Estimated by a model fitted to DFT

When the C49 ZrSi2(010)/bcc K(100) interface is calculated with estimated r²SCAN+rVV10, the ideal work of separation (W_sep) is 1.27 J/m^2. When Fm-3m Au(100) on I213 Hg3S2Cl2(100) is calculated with estimated r²SCAN+rVV10 (remark: this method failed a lab check: work of separation), the ideal work of separation (W_sep) is 0.83 J/m^2. We ran estimated r²SCAN+rVV10 on the CsCl-type NdCd(110)/cubic CsH(110) interface (remark: this method failed a lab check: work of separation) and found that its ideal work of separation (W_sep) is 0.78 J/m^2. When Cmcm Hf3AlN(001) on Pnnm NiSb2(010) is calculated with estimated r²SCAN+rVV10, the ideal work of separation (W_sep) is 2 J/m^2. We ran estimated r²SCAN+rVV10 on the cubic ScAl3(111)/paraelectric BaAl2O4(0001) interface (remark: this method failed a lab check: work of separation) and found that its ideal work of separation (W_sep) is 1.61 J/m^2. We ran estimated r²SCAN+rVV10 on Pb(001) on a Nb2O5(100) substrate (remark: this method failed a lab check: a work of adhesion's change between two substrates) and found that its separation work is 0.46 J/m^2. We ran estimated r²SCAN+rVV10 on the cubic SrHg(100)/cubic FeS2(100) interface (remark: this method failed a lab check: work of separation) and found that its ideal work of separation (W_sep) is 1.9 J/m^2. When the orthorhombic SrSn(010)/hexagonal Ru(10-11) interface is calculated with estimated r²SCAN+rVV10, the ideal work of separation (W_sep) is 2.04 J/m^2. When the cubic KHgF3(100)/cubic Ar(100) interface is calculated with estimated r²SCAN+rVV10, the ideal work of separation (W_sep) is 0.15 J/m^2. We ran estimated r²SCAN+rVV10 on the CsCl-type TmTl(111)/hexagonal Tc(0001) interface and found that its ideal work of separation (W_sep) is 3.04 J/m^2. When Fm-3m ScSb(100) on Pnma IrSi(011) is calculated with estimated r²SCAN+rVV10, the ideal work of separation (W_sep) is 1.65 J/m^2. We ran estimated r²SCAN+rVV10 on the cubic LaH2(110)/tetragonal InGaAs2(100) [zincblende (110)] interface (remark: this method failed a lab check: work of separation) and found that its ideal work of separation (W_sep) is 1.96 J/m^2.